Rough figures, taken from calculations and perturbed at random.

Within approximate r2SCAN+rVV10 with HSE06 band edges, the valence offset (film less substrate) for Pnnm FeSe2(101) on Pnma YCuS2(100) comes to 0.63 eV.
For a system consisting of N on O's site next to Si on Hf's site in HfO2 (Pca21), the approximate DFT-HSE06 binding energy (positive if they attract) (between neutral defects) is about 0.60 eV.
Result for Al on a lattice site paired with As on a lattice site in C (Fd-3m), approximate DFT-HSE06 level, binding energy (positive if they attract) (Al_C(-1) + As_C(+1) → Al_C–As_C(0)): about -0.82 eV.
Property: metastable transition level below conduction band (-3/-4); system: a missing O atom in wurtzite BeO (remark: some electrons of v_O(-4) may be the host's own; v_O(-4) has rearranged away from the named sites; v_O(-4) may not be converged; the host may rearrange around v_O(-4)); approximate DFT-HSE06 value: 0.8 eV.
Estimated electron barrier from the lower sheet into the upper for LaOCl/ZrNCl bilayer (approximate r2SCAN+rVV10 with HSE06 band edges): 2.5 eV.
The approximate r2SCAN+rVV10 with HSE06 band edges number for the conduction offset (film less substrate) of a Sr3BiN(110)/HgCdTe2(112) [zincblende (110)] stack is about 2.07 eV.
The approximate PBE0 prediction for the transition level above valence band (+1/0) of substitutional Al on the Sc site in bixbyite Sc2O3 is about 0.9 eV.
